| compound | method | interface energy [J/m²] |
|---|---|---|
| Ni2Ge on GaAs(110) | ML-r2SCAN | 1.1 |
| 6H-SiC(000-1)/NiZn interface | ML-r2SCAN | 1.4 |